Learned estimates of DFT results for known or invented materials (not first-principles results).

crystal & space group & functional & hole eff. mass [m0] \\
\hline
Se19H38O7 & P-1 & ML-r2SCAN+rVV10 & 4 \\